A machine-learned model estimated all of the following values to approximate the stated functional; they are not calculations or measurements. Some random noise has been added.

Method: ML-estimated HSE06 hybrid DFT; property: E_bind for neutral pair from neutral constituents (positive means attraction); structure: S_i–Al_Si in zinc-blende SiGe (F-43m, ordered alloy); value: 0.9 eV.
If you need the full dissociation energy (cost of separating the cluster into a vacancy and individual dopants, all neutral) for a complex of one vacancy and two Zn and one Mg on adjoining lattice sites in diamond cubic silicon, ML-estimated HSE06 hybrid DFT gives 5.6 eV.
The predicted trapping energy (energy released when the neutral cluster binds one more neutral interstitial) for an interstitial O atom added to the vacancy-centred Be2V cluster in Si (elemental silicon), using ML-estimated HSE06 hybrid DFT, is 2.51 eV.
At the ML-estimated HSE06 hybrid DFT level, the interstitial-to-cluster binding energy for an interstitial Mn atom trapped by a monovacancy with three Zn substituted in its first shell in diamond-cubic germanium (remark: all defects neutral) is about 2.0 eV.
ML-estimated HSE06 hybrid DFT puts the interstitial trapping energy for an extra W atom between lattice sites trapped by a dopant-vacancy complex of composition Al2V in diamond-cubic Ge (remark: all defects neutral) at about 2.99 eV.
